Predictions of a model fitted to DFT for known or invented materials

1. amorphous Si84In16 oxide: ML-r2SCAN+rVV10 (remark: a learned potential made the glass) Young's modulus 65 GPa
2. amorphous Fe26C74 (at.%, mass density 2.924 g cm⁻³): ML-r2SCAN+rVV10 (remark: a learned potential made the glass) Young's modulus 459 GPa
3. amorphous (In2O3)0.6(ZnO)0.256(SnO2)0.144: ML-r2SCAN+rVV10 (remark: a learned potential made the glass) Young's modulus 109 GPa
4. amorphous Hf77W23 oxide: ML-r2SCAN+rVV10 (remark: a learned potential made the glass) Young's modulus 105 GPa
5. amorphous Al0.56Si0.44O1.008N0.474: ML-r2SCAN+rVV10 (remark: a learned potential made the glass) Young's modulus 160 GPa
6. amorphous Si15N31O54 (at.%, mass density 2.755 g cm⁻³): ML-r2SCAN+rVV10 (remark: a learned potential made the glass) Young's modulus 167 GPa
7. amorphous Sc21Ge12Se67 (at.%): ML-r2SCAN+rVV10 (remark: a learned potential made the glass) Young's modulus 27.0 GPa
8. amorphous (HfO2)0.718(TiO2)0.144(ZrO2)0.113(Al2O3)0.026: ML-r2SCAN+rVV10 (remark: a learned potential made the glass) Young's modulus 146 GPa
9. amorphous In87C7Ge6 oxide: ML-r2SCAN+rVV10 (remark: a learned potential made the glass) Young's modulus 103 GPa
10. amorphous Si29As43Te28 (at.%): ML-r2SCAN+rVV10 (remark: a learned potential made the glass) Young's modulus 28.4 GPa
11. amorphous Ag9Co8Se83 (at.%): ML-r2SCAN+rVV10 (remark: a learned potential made the glass) Young's modulus 20.1 GPa
12. amorphous Nb62Sn33Se5 oxide: ML-r2SCAN+rVV10 (remark: a learned potential made the glass) Young's modulus 81 GPa